{"compound": "Zr4Sc4GeC4", "space_group": "Amm2", "system": "(011) surface", "method": "ML-r2SCAN meta-GGA", "specific surface energy [J/m²]": 1.75}
{"compound": "orthorhombic ordered W0.1875Mo0.8125", "space_group": "Amm2", "system": "(011) slab", "method": "ML-r2SCAN meta-GGA", "specific surface energy [J/m²]": 3.34}